ML-r2SCAN+rVV10 predicts that K2UGePbSe6 (P2) (remark: without LO-TO splitting) has a top zone-centre optical mode of 256 1/cm.

ML-r2SCAN gives amorphous aluminum silicon tantalum oxide (Al0.37Si0.36Ta0.27O1.95) (remark: a learned potential made the glass) an E_form of -2.98 eV atom⁻¹.